Estimated by a model fitted to DFT

Cu2O [Pn-3m], Zn migration by the interstitial mechanism, cuprite, charge +2 | estimated DFT-r2SCAN | migration barrier 0.22 eV
hexagonal lanthanum oxide, As–vacancy pair moving on the O sublattice, +1 charge state | ML-DFT-HSE06 | migration barrier 1.93 eV
rutile germanium dioxide, C hopping between interstitial positions, neutral | estimated DFT-r2SCAN | migration barrier 1.79 eV
WC-type tantalum nitride, In–vacancy pair moving on the N sublattice | estimated DFT-r2SCAN | migration barrier 5.23 eV
zircon-type ZrSiO4, Fe hopping between interstitial positions, +2 charge state | ML-predicted DFT-HSE06 | migration barrier 0.54 eV
anatase titanium dioxide, Au hopping between interstitial positions, +2 charge state | surrogate DFT-r2SCAN | migration barrier 1.33 eV
monoclinic hafnium oxide, Se hopping between interstitial positions, +2 charge state | surrogate DFT-r2SCAN | migration barrier 2.72 eV
fcc gold, Mg–vacancy pair moving on the Au sublattice | ML-DFT-r2SCAN | migration barrier 0.62 eV
C [Fd-3m], Hf migration by the vacancy mechanism, diamond-cubic, on C's site, paired with a vacancy of C, charge -2 | ML-DFT-r2SCAN | migration barrier 8.87 eV
ZrO2 [P42/nmc], Co migration by the interstitial mechanism, tetragonal, charge +3 | surrogate DFT-HSE06 | migration barrier 2.65 eV
rhombohedral lithium tantalate, Mn hopping between interstitial positions, +3 charge state | estimated DFT-HSE06 | migration barrier 1.8 eV
rock-salt tantalum carbide, Bi–vacancy pair moving on the Ta sublattice | ML-predicted DFT-r2SCAN | migration barrier 5.17 eV